# Output of a DFT surrogate for real and hypothetical materials (not first-principles results)

- ReLiO2F4 (P-421m, #113): ML-r²SCAN+rVV10 density of states effective mass of holes 25.9 mₑ